Estimated by a model fitted to DFT

1. Pt3Sn(111) on Nb-ended NbB2(0001) (aluminium diboride structure): ML-predicted r2SCAN+rVV10 (remark: this method has passed no lab check, and failed one on pairs that react) W_sep 4.9 J/m²
2. cubic LaPt₂(110) on orthorhombic CaTiO₃(001): ML-predicted r2SCAN+rVV10 (remark: this method failed a lab check: work of separation) W_sep 1.7 J/m²
3. cubic Ag(100) on cubic LaPd₃(100): ML-predicted r2SCAN+rVV10 W_sep 3.2 J/m²
4. tetragonal ZnF₂(110) on rhombohedral RbIO₃(112̄0): ML-predicted r2SCAN+rVV10 W_sep 0.6 J/m²
5. tetragonal Pd₄Se(001) on cubic LaTe(100): ML-predicted r2SCAN+rVV10 W_sep 2.6 J/m²
6. tetragonal Pd₄Se(100) on orthorhombic AlGaN₂(100) [wurtzite (11-20)]: ML-predicted r2SCAN+rVV10 (remark: this method failed a lab check: work of separation) W_sep 2.6 J/m²
7. rhombohedral CuFeO₂(011̄2) on hexagonal InGaO₃(112̄0): ML-predicted r2SCAN+rVV10 W_sep 1.2 J/m²
8. Nb₂O₅(110)/Fe(110) interface: ML-predicted r2SCAN+rVV10 (remark: this method failed a lab check: a work of adhesion's change between two substrates) W_sep 1.6 J/m²
9. P-3m1 Ge2Sb2Te5(0001) on R-3m Bi2Te3(0001): ML-predicted r2SCAN+rVV10 W_sep 0.3 J/m²
10. orthorhombic LaBO₃(101) on tetragonal NiSi₃P₄(100): ML-predicted r2SCAN+rVV10 W_sep 0.6 J/m²
11. Pm-3m LuMg(111) on P63mc BeO(0001)B: ML-predicted r2SCAN+rVV10 (remark: this method failed a lab check: work of separation) W_sep 2.4 J/m²
12. P63/mmc Ti3SiC2(0001) on Pnma Sr2Sn(001): ML-predicted r2SCAN+rVV10 (remark: this method failed a lab check: work of separation) W_sep 1.8 J/m²
13. tetragonal TaO₂(110) on tetragonal Ta₄N₅(001): ML-predicted r2SCAN+rVV10 W_sep 1.6 J/m²
14. cubic ZrIr₃(100) on cubic MgAu(110): ML-predicted r2SCAN+rVV10 W_sep 3.3 J/m²
15. cubic NiO(100) on orthorhombic GeSe(100): ML-predicted r2SCAN+rVV10 W_sep 0.7 J/m²
16. I4/mmm MoSi2(110) on Fd-3m C(111): ML-predicted r2SCAN+rVV10 (remark: this method failed a lab check: work of separation) W_sep 5.6 J/m²